Mg3SbBO3 (space group P63/mmc), T = 300 K
functional: ML-r2SCAN+rVV10
lattice contribution to thermal conductivity in the isotopically pure limit: 4.2 W/(m·K)

AgSbO3 (space group C2/m)
functional: ML-r²SCAN
remark: without LO-TO splitting
highest-frequency Γ mode without LO–TO splitting: 705 cm⁻¹

ZrSiGe3P2Pt3 (space group I-42d)
functional: ML-r²SCAN
remark: without LO-TO splitting
highest-frequency Γ mode without LO–TO splitting: 453 cm⁻¹

HfSiS contact to phosphorene monolayer
functional: ML-r2SCAN+rVV10
work of separation without relaxation: 0.31 J/m²

AuAl2(111) contact to MoSe2 monolayer
functional: ML-r2SCAN+rVV10 with HSE06 band edges
remark: this method failed a lab check
n-type Schottky barrier: 0.64 eV

Pbcn W2C(010) on I-42m Cu2ZnGeS4(110)
functional: ML-r2SCAN+rVV10
remark: this method failed a lab check
work of separation (WoS): 2.50 J/m²

ZrN(100) contact to antimonene monolayer
functional: ML-r2SCAN+rVV10
work of separation without relaxation: 1.41 J/m²

In4GeTe7 (space group Pmn21), neutral Te vacancy (V(Te)), Te-rich growth conditions
functional: ML-r2SCAN+rVV10
ΔEf: 1.11 eV

Rb3Mg2Cl2F5 (space group I4/mmm)
functional: ML-r²SCAN
hole mass: 5.2 mₑ

RbF(100)/Pb3O4(100) junction
functional: ML-r2SCAN+rVV10 with HSE06 band edges
valence-band edge of the film above that of the substrate: -2.37 eV

stack of two NbIrTe4 monolayers
functional: ML-r2SCAN+rVV10
remark: this method failed a lab check
reversible work of separation per unit interface area: 0.364 J/m²

La14As16Ru3N7 (space group C2/m)
functional: ML-r2SCAN+rVV10
compression modulus: 82 GPa